# Machine-learning estimates for real and hypothetical materials

Compound  Space group  Functional  Formation energy per atom [eV per atom]
YMgIn5Se8  P21  ML-r2SCAN+rVV10  -0.95